amorphous 51.6Y₂O₃–41.3HfO₂–7.1Ta₂O₅ (mol%) by ML-r2SCAN with HSE06's shift (remark: a learned potential made the glass; this method failed a lab check) -> predicted Tauc gap 5.22 eV
amorphous Si₀.₆₈B₀.₂₉Zr₀.₀₃O₀.₅₈₇N₀.₈₄₅ by ML-r2SCAN with HSE06's shift (remark: a learned potential made the glass; this method failed a lab check) -> predicted Tauc gap 4.14 eV
amorphous Si43Ca24Ti19Al14 oxide by ML-r2SCAN with HSE06's shift (remark: a learned potential made the glass; this method failed a lab check) -> predicted Tauc gap 4.67 eV
amorphous Ni62W21B14Zr3 oxynitride with 50% N by ML-r2SCAN with HSE06's shift (remark: a learned potential made the glass; this method failed a lab check) -> predicted Tauc gap 2.95 eV